These calculated values have been blurred a little, so none is exact.

The approximate r2SCAN prediction for the ΔE<sub>seg</sub> (In<sub>0.5</sub>Ga<sub>0.5</sub>P bulk → interface) of interstitial Cu at the In<sub>0.5</sub>Al<sub>0.5</sub>P/In<sub>0.5</sub>Ga<sub>0.5</sub>P(001) interface (sheet concentration of 1.55×10¹⁴ atoms/cm²) is -0.2 eV.
Property: intergranular segregation free energy; system: Ge in Al at 850 K; approximate r2SCAN value: -0.48 eV.
The approximate r2SCAN+rVV10 with HSE06 band edges CBO (top layer relative to the bottom layer) for a BiOCl/Cu<sub>2</sub>WS<sub>4</sub> van der Waals heterostructure is -0.4 eV.
In this work, the trap level E<sub>t</sub> − E<sub>v</sub> (2+/0) for a defect pair of an interstitial H atom and an interstitial H atom (H<sub>i</sub>–H<sub>i</sub>) in α-quartz SiO<sub>2</sub> (remark: H_i–H_i(+2) is lower with its parts further apart) at the approximate r2SCAN level is about 1.62 eV.
Entry for thallium occupying Ge or Si lattice sites at the interface of germanium on (110)-oriented silicon (sheet concentration of 1.59×10¹⁴ atoms/cm²): approximate HSE06 transfer energy from bulk Si to bulk Ge = -0.48 eV.
Within approximate r2SCAN, the 3D migration energy E<sub>m</sub> (upper bound) for Au interstitial migration in α-quartz GeO<sub>2</sub> (#152, charge state +1) comes to 1.07 eV.
Applied to Pt interstitial migration in wurtzite BeO (#186, charge state 0), approximate r2SCAN gives the 3D migration energy E<sub>m</sub> (upper bound) as 1.76 eV.
If approximate HSE06 is used for Mg on Si's site next to interstitial F in alpha-quartz SiO2 (P3221) (remark: Mg_Si–F_i(0) can rearrange into a lower defect; Mg_Si–F_i can rearrange into a lower defect; the host may rearrange around Mg_Si(0); F_i can rearrange into a lower defect), the resulting binding energy E<sub>b</sub> for neutral defects (positive = bound) is about 1.81 eV.
For H migration by the interstitial mechanism in ZrSiO4 (I41/amd, zircon-type, charge +1), we find the approximate r2SCAN 3D migration energy E<sub>m</sub> (upper bound) to be about 1.32 eV.
For the trap level E<sub>t</sub> − E<sub>v</sub> (2+/0) of a defect pair of S incorporated on the O sublattice and an O vacancy (SO–VO) in alpha-quartz SiO<sub>2</sub> (remark: S_O–v_O(+2) has rearranged away from the named sites; S_O–v_O(+2) may not be converged), approximate HSE06 yields about 2.5 eV.
For K<sub>2</sub>Se(111) [Fm-3m] contacted by Nb<sub>5</sub>N<sub>6</sub>(0001) [P6<sub>3</sub>/mcm] (remark: this method failed a lab check: a barrier's change between two metals on one substrate), the hole barrier height at the approximate r2SCAN+rVV10 with HSE06 band edges level of theory is 2.8 eV.
